Estimates for ideal, clean interfaces

crystal & method & ideal work of separation (W$_{sep}$) [J m⁻²] \\
\hline
Pnnm In$_{4}$Se$_{3}$(010)/F-43m AlAs(100) interface & surrogate r2SCAN+rVV10 & 0.68 \\